Estimated by a model fitted to DFT

[ML-estimated HSE06] In0.5Ga0.5As, with In and Ga in alternate (001) planes (the real alloy is mostly random), Te_As-Cl_i complex: charge-conserving binding energy for Te_As(+1) + Cl_i(+1) → Te_As–Cl_i(+2) = -0.18 eV
[estimated HSE06] polar orthorhombic HfO2, oxygen vacancy next to an extra, interstitial beryllium atom: energy lowering upon pairing, v_O(0) + Be_i(0) → v_O–Be_i(0) = 0.92 eV
[ML-predicted HSE06] cubic Y2O3 (space group Ia-3), 1NN complex of Ag at a site normally held by Y with Sr on the Y sublattice: binding energy of the complex formed via Ag_Y(-2) + Sr_Y(-1) → Ag_Y–Sr_Y(-3) = -0.34 eV
[estimated HSE06] β-Si3N4 (space group P63/m), substitutional Na on the Si site immediately neighbouring a single N vacancy: binding energy (positive if they attract) (between neutral defects) = 5.66 eV
[ML-predicted HSE06] bulk 2H-WSe2, nearest-neighbour pair of substitutional Mg on the W site and Cl substituting for Se: binding energy (positive if they attract) (between neutral defects) = 2.36 eV
[surrogate HSE06] rock-salt MgO, extra, interstitial fluorine atom beside a Ca_Mg substitution: energy released by the reaction Ca_Mg(0) + F_i(-1) → Ca_Mg–F_i(-1) = 0.43 eV
[ML-HSE06] silicon, tin in place of one silicon atom beside a F_Si substitution: complex binding energy for total charge -1 = 0.9 eV
[ML-predicted HSE06] wurtzite GaN (space group P63mc), Ag_Ga-K_i complex: reaction energy gain for Ag_Ga(-1) + K_i(+1) → Ag_Ga–K_i(0) = 0.86 eV
[ML-predicted HSE06] HfZrO4 (space group Pc), La at a site normally held by Zr paired with the Ge_Zr substitutional defect at nearest-neighbour distance, an ordered alloy: binding energy (positive if they attract) (Ge_Zr(0) + La_Zr(0) → Ge_Zr–La_Zr(0)) = 0.67 eV
[ML-estimated HSE06] β-Ga2O3, Mo substituting for Ga with Cu on the Ga sublattice as its nearest neighbour: binding energy (positive if they attract) (Cu_Ga(-1) + Mo_Ga(+2) → Cu_Ga–Mo_Ga(+1)) = 1.25 eV
[estimated HSE06] wurtzite AlN, Cl at a site normally held by N immediately neighbouring substitutional W on the Al site: binding energy associated with Cl_N(+2) + W_Al(+2) → Cl_N–W_Al(+4) = -1.73 eV
[ML-estimated HSE06] 2H-MoS2 (space group P63/mmc), Zn on Mo's site next to Zr on Mo's site: complex binding energy, Zn_Mo(0) + Zr_Mo(-2) → Zn_Mo–Zr_Mo(-2) = 0.5 eV
[ML-HSE06] zinc-blende SiGe (space group F-43m), complex of cadmium in place of one silicon atom and a Co_i interstitial, an ordered alloy: binding energy (positive if they attract) (Cd_Si(-1) + Co_i(+1) → Cd_Si–Co_i(0)) = 0.67 eV
[surrogate HSE06] rutile SnO2, fluorine in place of one oxygen atom paired with a beryllium atom at an interstitial site: charge-neutral pair binding energy = -0.32 eV
[ML-predicted HSE06] HfSiO4 (space group I41/amd), As on Si's site next to Sr on Si's site: binding energy (positive if they attract) (Fermi level at the conduction band's bottom) = -1.71 eV
[ML-estimated HSE06] α-Al2O3, nearest-neighbor pair of In on the Al site and substitutional C on the O sublattice: reaction energy gain for C_O(+4) + In_Al(0) → C_O–In_Al(+4) = 0.51 eV
[ML-predicted HSE06] germanium, O substituting for Ge paired with P at a Ge site: energy gain upon O_Ge(0) + P_Ge(+1) → O_Ge–P_Ge(+1) = 1.03 eV
[ML-HSE06] C (space group Fd-3m), extra Mn atom between lattice sites next to an empty C lattice site: binding energy (positive if they attract) (v_C(-1) + Mn_i(0) → v_C–Mn_i(-1)) = 8.04 eV
[ML-estimated HSE06] anatase TiO2 (space group I41/amd), interstitial F next to interstitial Ni: pair binding energy (F_i(-1) + Ni_i(+2) → F_i–Ni_i(+1)) = 0.35 eV
[estimated HSE06] 4H-SiC, Ge substituting for C next to Sc in place of one Si atom: binding energy (positive if they attract) (Ge_C(0) + Sc_Si(0) → Ge_C–Sc_Si(0)) = 0.53 eV
[ML-HSE06] orthorhombic Si2N2O, nearest-neighbor pair of a hydrogen atom at an interstitial site and barium at a silicon site: pair binding energy (Ba_Si(0) + H_i(+1) → Ba_Si–H_i(+1)) = 1.7 eV
[ML-estimated HSE06] hexagonal La2O3 (space group P-3m1), single S atom replacing O adjacent to Ge at a site normally held by La: fixed-charge binding energy (q = +7) = 0.87 eV
[ML-HSE06] wurtzite BeO, La_Be-V_O pair: pair binding energy for a Fermi level at the conduction band's bottom = 4.14 eV
[estimated HSE06] wurtzite ZnO (space group P63mc), Al in place of one Zn atom paired with Mo replacing a Zn atom: pair binding energy (Al_Zn(+1) + Mo_Zn(+1) → Al_Zn–Mo_Zn(+2)) = -0.48 eV